formula & space group & functional & R(450 nm) [%] \\
\hline
tetragonal BiTi2NO & #123 & ML-r²SCAN & 49.0 \\
hexagonal Zn3IrLa3Si2 & #189 & ML-r²SCAN & 51.7 \\
rhombohedral Ni14Y3Ca & #160 & ML-r²SCAN & 56.8 \\
tetragonal Ca2ZnNi9 & #123 & ML-r²SCAN & 56.6 \\
tetragonal TaTiFe6Ge12Pd6 & #139 & ML-r²SCAN & 52.6 \\
tetragonal GaIr2SrGe & #129 & ML-r²SCAN & 51.9 \\
Cu2AuCI4 & I-42m & ML-r²SCAN & 18.4 \\
Ba4HfAg3Sb6 & P63/mmc & ML-r2SCAN+rVV10 & 39.8 \\
RuPd2Cu & I4/mmm & ML-r²SCAN & 69.2 \\
orthorhombic Pt3Pd2Ti3 & #71 & ML-r²SCAN & 53.6 \\
Zr3MoBi & C2/m & ML-r²SCAN & 53.2 \\
hexagonal Au3Ba2Te6 & #189 & ML-r²SCAN & 34.2 \\
hexagonal Pd6BaAs4 & #187 & ML-r²SCAN & 39.2 \\
hexagonal Ag2Ga3In6Al3Mg6 & #187 & ML-r²SCAN & 82.9 \\
rhombohedral Rh3AlGe3 & #148 & ML-r²SCAN & 47.6 \\
monoclinic AuGa2MgYSr2Ba & #12 & ML-r²SCAN & 50.7 \\